Approximate values: calculated results with some random noise added.

The entry for interstitial F at the Al0.25Ga0.75N/GaN(0001) interface (2.85×10¹⁴ atoms/cm²) records the approximate r²SCAN E_seg (relative to bulk Al0.25Ga0.75N) as about -0.02 eV.
The approximate r²SCAN interfacial segregation energy (Ge bulk reference) for substitutional In on Ge or Si sites at the Ge/Si0.25Ge0.75(001) interface (0.79×10¹⁴ atoms/cm²) (remark: the alloy is an ordered stand-in) is about 0.08 eV.
Based on approximate r²SCAN, the interfacial segregation energy (Si bulk reference) for Pb substituting for Ge or Si at the Si/Si0.75Ge0.25(001) interface (0.83×10¹⁴ atoms/cm²) (remark: the alloy is an ordered stand-in) is estimated at about 0.0 eV.
Approximate HSE06 puts the E_seg (relative to bulk In0.5Al0.5As) for Mg_Al, Mg_Ga or Mg_In at the In0.5Al0.5As/In0.5Ga0.5As(001) interface (1.44×10¹⁴ atoms/cm²) at about -0.11 eV.
Approximate HSE06 | Te in place of Ge at the interface of GaAs on Ge(110) (1.46×10¹⁴ per cm²) | interfacial segregation energy (Ge bulk reference) | -0.32 eV
Within the approximate r²SCAN approximation, the E_seg (relative to bulk Si0.75Ge0.25) for the Si/Si0.75Ge0.25(001) heterojunction with Cl incorporated interstitially at the interface (0.83×10¹⁴ atoms/cm²) (remark: the alloy is an ordered stand-in) takes the value about -0.04 eV.
Approximate r²SCAN predicts the E_seg (relative to bulk InP) for S substituting for As or P at the In0.5Al0.5As/InP(001) interface (0.72×10¹⁴ atoms/cm²) to be 0.06 eV.
Density functional theory with approximate HSE06 puts the E_seg (relative to bulk Si0.5Ge0.5) for the O interstitial at the interface between Si0.5Ge0.5 and the Ge(001) substrate (1.55×10¹⁴ atoms/cm²) (remark: the alloy is an ordered stand-in) at 0.00 eV.
Using approximate r²SCAN, we find that the E_seg (relative to bulk GaN) for S in place of N at the interface of Al0.25Ga0.75N on GaN(0001) (2.85×10¹⁴ per cm²) is 0.0 eV.
